Surrogate-model predictions

Q: What does surrogate r2SCAN+rVV10 give for a film of I4<sub>1</sub>md TaP (103) on Fm-3m NbN (100)?
A: The work of separation is 1.94 J/m².

Q: What does surrogate r2SCAN+rVV10 give for a film of P6<sub>3</sub>/mmc Tc (10-11) on P6<sub>3</sub>mc BeO (10-10) (remark: this method failed a lab check: work of separation)?
A: The work of separation is 1.53 J/m².

Q: What does surrogate r2SCAN+rVV10 give for Zn (0001) on a C-terminated Ti<sub>3</sub>AlC (001) substrate (remark: this method has passed no lab check, and failed one on pairs that react)?
A: The work of separation is 2.24 J/m².

Q: What does surrogate r2SCAN+rVV10 give for a film of Pm-3m Pd<sub>3</sub>Sn (111) on Fm-3m ThSe (100)?
A: The work of separation is 2.22 J/m².

Task: estimate the surrogate r2SCAN+rVV10 result for a film of Fm-3m ThGe (100) on Cmcm YBO<sub>3</sub> (100) (remark: this method failed a lab check: work of separation).
Answer: work of separation 1.17 J/m²

Q: What does surrogate r2SCAN+rVV10 give for a film of I4/mcm Hf<sub>2</sub>Ge (112) on Pnma LaGaO<sub>3</sub> (110) (remark: this method failed a lab check: work of separation)?
A: The work of separation is 2.59 J/m².

Q: What does surrogate r2SCAN+rVV10 give for Cmcm Ta3N5(001) on Pnma BaCu2S2(100)?
A: The work of separation is 2.07 J/m².

Task: estimate the surrogate r2SCAN+rVV10 result for Pnma SrCO3(101) on F-43m BN(100).
Answer: work of separation 1.38 J/m²

Q: What does surrogate r2SCAN+rVV10 give for a film of Pm-3n V<sub>3</sub>Sn (100) on Fddd TiSi<sub>2</sub> (111)?
A: The work of separation is 3.62 J/m².

Task: estimate the surrogate r2SCAN+rVV10 result for a film of Pm-3m FeRh (100) on Pbca PdSe<sub>2</sub> (001) (remark: this method failed a lab check: work of separation).
Answer: work of separation 2.56 J/m²

Task: estimate the surrogate r2SCAN+rVV10 result for a film of R32 Ni<sub>3</sub>S<sub>2</sub> (01-12) on R-3m KYS<sub>2</sub> (0001) (remark: this method failed a lab check: work of separation).
Answer: work of separation 0.46 J/m²

Q: What does surrogate r2SCAN+rVV10 give for P63/mmc Ti2InN(0001) on Pnma GeSe(100) (remark: this method failed a lab check: work of separation)?
A: The work of separation is 2.95 J/m².

Task: estimate the surrogate r2SCAN+rVV10 result for Fd-3m LuIr2(111) on Pm-3m VIr3(100).
Answer: work of separation 5.49 J/m²

Task: estimate the surrogate r2SCAN+rVV10 result for a film of Fd-3m Bi<sub>2</sub>Ru<sub>2</sub>O<sub>7</sub> (111) on P-3m1 MgCl<sub>2</sub> (0001) (remark: this method failed a lab check: work of separation).
Answer: work of separation 0.38 J/m²

Task: estimate the surrogate r2SCAN+rVV10 result for a film of Fm-3m Ir (111) on P2<sub>1</sub>/m ZrTe<sub>3</sub> (001).
Answer: work of separation 1.69 J/m²

Q: What does surrogate r2SCAN+rVV10 give for a film of Fddd TiSi<sub>2</sub> (111) on Fm-3m Ca (100)?
A: The work of separation is 1.99 J/m².

Q: What does surrogate r2SCAN+rVV10 give for a film of Cmcm ZrGe<sub>2</sub> (010) on Pm-3m AuZn (110)?
A: The work of separation is 2.2 J/m².

Q: What does surrogate r2SCAN+rVV10 give for a film of Im-3m Fe (110) on Pnnm InS (010) (remark: this method failed a lab check: work of separation)?
A: The work of separation is 2.88 J/m².

Q: What does surrogate r2SCAN+rVV10 give for Ru(0001) on ZrSiO4(101) (zircon structure) (remark: this method failed a lab check: a work of adhesion's change between two substrates)?
A: The work of separation is 1.38 J/m².

Q: What does surrogate r2SCAN+rVV10 give for Nb(100) grown on K2PtCl4(001) (remark: this method failed a lab check: work of separation)?
A: The work of separation is 2.15 J/m².

Q: What does surrogate r2SCAN+rVV10 give for a film of P4<sub>2</sub>/mnm TiO<sub>2</sub> (100) on Fm-3m CaSe (100)?
A: The work of separation is 0.39 J/m².

Task: estimate the surrogate r2SCAN+rVV10 result for Ag (001) on a MoO<sub>2</sub> (010) substrate (remark: this method has passed no lab check, and failed one on pairs that react).
Answer: work of separation 0.84 J/m²

Q: What does surrogate r2SCAN+rVV10 give for Pm-3m LaMg(110) on P4mm BaTiO3(110) (remark: this method failed a lab check: work of separation)?
A: The work of separation is 2.45 J/m².

Task: estimate the surrogate r2SCAN+rVV10 result for a film of P6/mmm YSi<sub>2</sub> (10-10) on Pm-3m KMgH<sub>3</sub> (100) (remark: this method failed a lab check: work of separation).
Answer: work of separation 0.47 J/m²